Properties predicted by machine learning for real and hypothetical materials (not first-principles results)

ML-r2SCAN run on Ca4AuGa12 (#229) finished: absorption of a small sphere in water (700 to 1350 nm) = 2.61 μm²/μm³
ML-r2SCAN run on ZrRuCoSn (#119) finished: absorption of a small sphere in water (700 to 1350 nm) = 4.24 μm²/μm³
ML-r2SCAN run on SmFe9Si4 (#140) finished: absorption of a small sphere in water (700 to 1350 nm) = 5.25 μm²/μm³
ML-r2SCAN run on Ni2Au3Mg4In2 (#65) finished: absorption of a small sphere in water (700 to 1350 nm) = 3.67 μm²/μm³
ML-r2SCAN run on NiMg4 (Im-3m) finished: absorption of a small sphere in water (700 to 1350 nm) = 4.03 μm²/μm³
ML-r2SCAN run on Ca3Ga2As2 (#65) finished: absorption of a small sphere in water (700 to 1350 nm) = 7.67 μm²/μm³
ML-r2SCAN run on CaSrOs2Ge2 (P4mm) finished: absorption of a small sphere in water (700 to 1350 nm) = 5.24 μm²/μm³
ML-r2SCAN run on TiVCoC (P-6m2) finished: absorption of a small sphere in water (700 to 1350 nm) = 4.03 μm²/μm³
ML-r2SCAN run on Nb2MnB2 (#71) finished: absorption of a small sphere in water (700 to 1350 nm) = 4.47 μm²/μm³
ML-r2SCAN run on Y21Ga2Fe6Ge4 (#139) finished: absorption of a small sphere in water (700 to 1350 nm) = 5.24 μm²/μm³
ML-r2SCAN+rVV10 run on Y6P5Se (#12) finished: absorption of a small sphere in water (700 to 1350 nm) = 5.10 μm²/μm³
ML-r2SCAN run on YPdZn (#74) finished: absorption of a small sphere in water (700 to 1350 nm) = 4.90 μm²/μm³
ML-r2SCAN run on Sr3Pt2Cu2 (Immm) finished: absorption of a small sphere in water (700 to 1350 nm) = 9.2 μm²/μm³
ML-r2SCAN run on La2AgGa3 (#156) finished: absorption of a small sphere in water (700 to 1350 nm) = 3.62 μm²/μm³
ML-r2SCAN run on RhIrGaAl (P4mm) finished: absorption of a small sphere in water (700 to 1350 nm) = 6.90 μm²/μm³
ML-r2SCAN run on Si2Pd3Ga4As (P-4m2) finished: absorption of a small sphere in water (700 to 1350 nm) = 5.04 μm²/μm³
ML-r2SCAN run on Au3RhIn3Sn2 (#189) finished: absorption of a small sphere in water (700 to 1350 nm) = 3.13 μm²/μm³
ML-r2SCAN run on La2CaAg3Sn4 (#115) finished: absorption of a small sphere in water (700 to 1350 nm) = 5.60 μm²/μm³
ML-r2SCAN run on BaIrGe3 (#107) finished: absorption of a small sphere in water (700 to 1350 nm) = 4.63 μm²/μm³
ML-r2SCAN run on Cu2Ni5Zn4 (#12) finished: absorption of a small sphere in water (700 to 1350 nm) = 4.71 μm²/μm³
ML-r2SCAN run on BaSr2Ni3Sb9 (#71) finished: absorption of a small sphere in water (700 to 1350 nm) = 4.98 μm²/μm³
ML-r2SCAN run on SmCu4Ir (F-43m) finished: absorption of a small sphere in water (700 to 1350 nm) = 5.25 μm²/μm³
ML-r2SCAN+rVV10 run on Y3ScSb4 (#221) finished: absorption of a small sphere in water (700 to 1350 nm) = 4.62 μm²/μm³
ML-r2SCAN run on CrNi5 (#189) finished: absorption of a small sphere in water (700 to 1350 nm) = 3.39 μm²/μm³
ML-r2SCAN run on BaPtZn2Sn (I4mm) finished: absorption of a small sphere in water (700 to 1350 nm) = 5.01 μm²/μm³
ML-r2SCAN run on Ho2Co2Ga (#135) finished: absorption of a small sphere in water (700 to 1350 nm) = 4.60 μm²/μm³
ML-r2SCAN+rVV10 run on Sr3CaY3Te8 (R-3m) finished: absorption of a small sphere in water (700 to 1350 nm) = 1.65 μm²/μm³
ML-r2SCAN run on PrDyCuSi2 (P6222) finished: absorption of a small sphere in water (700 to 1350 nm) = 5.74 μm²/μm³
ML-r2SCAN run on Sr3Tb3Al8 (#71) finished: absorption of a small sphere in water (700 to 1350 nm) = 5.60 μm²/μm³
ML-r2SCAN run on Y12VNi2Bi3As6 (#115) finished: absorption of a small sphere in water (700 to 1350 nm) = 6.76 μm²/μm³
ML-r2SCAN run on Sc3Ta2In6Ru4Rh5 (#157) finished: absorption of a small sphere in water (700 to 1350 nm) = 4.32 μm²/μm³
ML-r2SCAN run on Y6PtTe5 (#164) finished: absorption of a small sphere in water (700 to 1350 nm) = 12.7 μm²/μm³